These calculated values have been blurred a little, so none is exact.

Method: approximate PBE0; property: (0/−1) acceptor level above the valence band; structure: the H-Li pair (H_i–Li_Ga) in monoclinic gallium oxide; value: 2.0 eV.
Property: (+1/−1) transition level above the valence band; system: the F-Ba pair (FO–BaHf) in monoclinic hafnium oxide (remark: the host may rearrange around Ba_Hf–F_O(+1)); approximate PBE0 value: 1.93 eV.
The approximate hybrid DFT (HSE06) functional places the (0/−1) acceptor level above the valence band for the vacancy-B pair (VN–BAl) in AlN (aluminum nitride) (remark: B_Al–v_N can rearrange into a lower defect) at 4.8 eV.
The approximate PBE0 functional places the (0/−2) transition level above the valence band for Al on Zr's site next to Ga on Zr's site in monoclinic ZrO2 (P21/c) at 2.5 eV.
Checked the approximate PBE0 (−1/−2) double acceptor level above the valence band for C on O's site next to Zr on Si's site in alpha-quartz SiO2 (P3221) (remark: C_O–Zr_Si(-1) has rearranged away from the named sites; C_O–Zr_Si(-2) has rearranged away from the named sites) and got about 5.13 eV.
As for a C dopant on an O site (CO) in alpha-quartz silica, the (+2/0) transition level above the valence band with approximate DFT (r2SCAN) comes out at 0.8 eV.
If you need the (+1/0) donor level above the valence band for the Ge-Ca pair (GeAl–CaAl) in α-alumina, approximate DFT (r2SCAN) gives 0.55 eV.
Our approximate PBE0 estimate of the (+2/+1) double donor level above the valence band for the Ge-Al pair (GeY–AlY) in cubic yttrium oxide is 1.65 eV.
